# Surrogate-model predictions for materials that may not exist

ML-r2SCAN+rVV10 run on CaCd₈Zn₂₃Te₃₂ (calcium cadmium zinc telluride) (space group Cc) finished: formation energy = -0.55 eV per atom
ML-r2SCAN+rVV10 run on SnCaTeO₆ (space group Pna2₁) finished: compression modulus = 148 GPa
ML-r2SCAN+rVV10 run on KV2In (space group P4/nmm) finished: formation energy = 0.05 eV per atom
ML-r2SCAN+rVV10 run on Au₂BiCuCoSe₄ (space group P3m1), neutral Bi vacancy, bismuth chemical potential at its upper limit finished: energy of formation = 1.23 eV
ML-r2SCAN with HSE06 band edges run on Mo3Ge on ZnS(001) (remark: this method failed a lab check) finished: Φ_Bn = 1.27 eV
ML-r²SCAN run on Cd₆Zn₅Sb₆P₁₆ (space group Pna2₁), T = 300 K finished: lattice thermal conductivity without isotope scattering = 6.1 W/m-K
ML-r²SCAN run on MnWSb (manganese tungsten antimonide) (space group Pnma), (1 1 2) surface finished: surface energy per unit area = 0.64 J m-2
ML-r²SCAN run on Al₇FeBi₇CaO₂₄ (space group R3) finished: electronic part of the relative permittivity at the r²SCAN level = 6.58